# ML estimates for known or invented materials

With ML-r2SCAN, we obtain for PdPtSb (space group P4_2/nmc) a largest phonon band gap of 1 cm^-1.
Calculations on CaCuAs (space group P6_3/mmc) with ML-r2SCAN+rVV10 yield a largest phonon band gap of 0 cm^-1.
Calculations on TlLaMo2O8 (space group I-4) with ML-r2SCAN yield a largest phonon band gap of 318 cm^-1.
Calculations on Hf3Tl6C12N14 (space group Amm2) with ML-r2SCAN+rVV10 yield a largest phonon band gap of 1151 cm^-1.
Calculations on NaTa2CuP2O11 (space group P4/mbm) with ML-r2SCAN yield a largest phonon band gap of 239 cm^-1.
With ML-r2SCAN, we obtain for Mn12Nb5Cr3Pt2 (space group P3m1) a largest phonon band gap of 2 cm^-1.
With ML-r2SCAN, we obtain for Co21Ge2C6 (space group Fm-3m) a largest phonon band gap of 143 cm^-1.
Calculations on K6Ge2O7 (space group P2_1/c) with ML-r2SCAN yield a largest phonon band gap of 187 cm^-1.
With ML-r2SCAN, we obtain for In2Cu2Au2SeBr4 (space group I222) a largest phonon band gap of 19 cm^-1.
With ML-r2SCAN, we obtain for scandium digermanide (space group Cmcm) a largest phonon band gap of 1 cm^-1.
Calculations on LaPSe2S2 (space group C2/m) with ML-r2SCAN+rVV10 yield a largest phonon band gap of 120 cm^-1.
Calculations on Y2CuO4 (space group Pbcm) with ML-r2SCAN yield a largest phonon band gap of 2 cm^-1.
Calculations on aluminum oxybromide (space group Pmmn) with ML-r2SCAN+rVV10 yield a largest phonon band gap of 19 cm^-1.
With ML-r2SCAN, we obtain for Mg2Zn3Sn6HgAs12 (space group I-4) a largest phonon band gap of 31 cm^-1.
Calculations on β-BaCu2S2 with ML-r2SCAN yield a largest phonon band gap of 17 cm^-1.
Calculations on Cs3KNb6Sb2O22 (space group Pc) with ML-r2SCAN yield a largest phonon band gap of 30 cm^-1.